Estimated by a model fitted to DFT

estimated r²SCAN+rVV10 predicts that bcc Nb(110) covered by cubic LaTe(100) has an interfacial work of separation of 1.84 J m-2.
estimated r²SCAN+rVV10 predicts that β-Ta₂N(101̄0) covered by CsCl-type ThTe(111) has an interfacial work of separation of 2.99 J m-2.